Surrogate-model predictions

| compound | theory | remark | work of separation per unit area [J m-2] |
|---|---|---|---|
| Pm-3m LaSn3(100) on Pm-3m CoAl(110) | ML-estimated r2SCAN+rVV10 | - | 2.4 |
| hexagonal tungsten carbide (10-10)/rutile cobalt(II) fluoride (101) junction | ML-estimated r2SCAN+rVV10 | this method failed a lab check: work of separation | 0.7 |
| tetragonal dinickel boride (101)/CsCl-type TmTl(100) junction | ML-estimated r2SCAN+rVV10 | - | 3.8 |
| Cmcm AgCuS(100) on Pmn21 Cu2CdSiSe4(010) | ML-estimated r2SCAN+rVV10 | - | 0.5 |
| Pnma ZrPtGe(100) on P21/c Pd7Se2(10-1) | ML-estimated r2SCAN+rVV10 | - | 4.2 |
| I-42d CuInSe2(101) on P63mc CdS(10-10) | ML-estimated r2SCAN+rVV10 | - | 0.6 |
| hexagonal Nb5N6(10-10)/A15 Nb3Te(100) junction | ML-estimated r2SCAN+rVV10 | - | 4.2 |
| P63/mmc Ta4AlC3(0001) on C2/m TaAs2(20-1) | ML-estimated r2SCAN+rVV10 | - | 3.6 |
| monoclinic Pt3Si(10-1)/fcc rhodium(110) junction | ML-estimated r2SCAN+rVV10 | - | 4 |
| Pm-3m MgAg(100) on I41/amd Sn(100) | ML-estimated r2SCAN+rVV10 | - | 1.4 |
| fcc palladium(111)/orthorhombic Cu2SnTe3(121) junction | ML-estimated r2SCAN+rVV10 | - | 2.4 |
| tetragonal SmSF(001)/tetragonal Cu2HgSiTe4(001) junction | ML-estimated r2SCAN+rVV10 | - | 0.4 |